According to ML-r2SCAN, HfGa2O5 [P21/c] has an elastic shear modulus of 71 GPa. At the ML-HSE06 level, H34C34BrClO6 [P-1] shows an estimated band gap Eg of 3.77 eV. According to ML-r2SCAN, LaBiS2Cl2 [P4mm] has an estimated band gap Eg of 1.79 eV. At the ML-r2SCANh level, RhBiO3 [I41] shows a ΔHf of -1.05 eV/atom. According to ML-RPBE, Ir3Er2P (01-12) [R-3m] has an adsorption energy of atomic nitrogen at the GGA-RPBE level of -0.67 eV. According to ML-GW (G0W0@r2SCAN), Ag2Sr2SeSF2 [R3m] has an estimated band gap Eg of 2.46 eV. At the ML-HSE06 + spin-orbit coupling level, the interface of In0.375Ga0.625As0.8125Sb0.1875 with InxGa1−xAs (x = 0.875), (001) orientation, at the in-plane lattice constant of Al0.6875Ga0.3125Sb (remark: this method failed a lab check) shows a barrier height for electrons going from In0.375Ga0.625As0.8125Sb0.1875 to In0.875Ga0.125As of -0.11 eV. At the ML-r2SCAN level, Cu2La2O2SeS [P4mm] shows an elastic shear modulus of 39.6 GPa. At the ML-r2SCAN+rVV10 level, amorphous Si65Ge29Zr6 oxide (remark: a learned potential made the glass) shows a formation energy E_f of -2.64 eV/atom. According to ML-r2SCAN+rVV10, Na2BaBeI6 [Cmc21] has a hole eff. mass of 2.11 m_0. According to ML-r2SCAN+rVV10, Ir(111) on Nb2O5(100) (B-type pentoxide structure) (remark: this method failed a lab check) has a W_sep of 1.16 J/m2. At the ML-r2SCAN level, Nb4BaO6 [P4/mmm] shows an average linear thermal expansion coefficient at 300 K of 6.8 ×10⁻⁶ K⁻¹. According to ML-r2SCAN, Zn3Ni4Mn (110) [P4/mmm] has a work function of 4.65 eV. At the ML-r2SCAN+rVV10 level, a neutral Te vacancy in Mg3TeSe2 [P3m1] (Te-rich) shows an E_f of 3.47 eV. According to an ML model of the study of adsorption in HSE06+D4 (starting from r2SCAN's structures), LuY2S (10-14) [R-3m] has a ΔE_ads(CO) at the HSE06-D4 level of -3.51 eV. At the ML-DD-RSH-CAM level, antisite arsenic on the uranium sublattice in ULa2Sr3As6 [C2/m] (remark: further charges may be stable) shows an acceptor level (0/-1) above Ev of 0.86 eV. At the ML-HSE06 + spin-orbit coupling level, the interface of MgSe1−xTex (x = 0.0625) with InP, (110) orientation, at the in-plane lattice constant of InP (remark: this method failed a lab check) shows a barrier height for electrons going from MgSe0.9375Te0.0625 to InP of -0.76 eV. According to ML-r2SCAN, TiCa3N3 (001) [Cmcm] has an ionization potential of 2.75 eV. At the ML-r2SCAN+rVV10 level, CuMnHfSe4 [Imma] shows an elastic shear modulus of 25.4 GPa. According to ML-r2SCAN+rVV10, amorphous Hf61Zr20Y19 oxynitride with 26% N (remark: a learned potential made the glass) has an elastic modulus of 145 GPa. According to ML-r2SCAN, Pd3SmS4 (100) [Pm-3n] has a work function of 4.03 eV. According to ML-r2SCAN+rVV10, a-Si57Ge25S18 (remark: a learned potential made the glass) has an elastic modulus of 81 GPa. According to ML-r2SCAN, Al3GaHf2 [R-3m] has a bulk elastic modulus of 131 GPa. At the ML-r2SCAN level, Nb2FeMgLiN5 [P21] shows a r2SCAN high-frequency relative permittivity of 11.1.